Estimates from a network trained on simulations for possibly hypothetical materials (not calculations).

Within an ML model of the study of adsorption in HSE06 (starting from r2SCAN's structures), the (010) facet of orthorhombic YAu3Zn (#62) is found to have a HSE06 adsorption energy of H of -0.2 eV.

amorphous Ti0.6Hf0.4O2 was studied in ML-r2SCAN+rVV10 (remark: a learned potential made the glass), where its density equals 6.3 g/cc.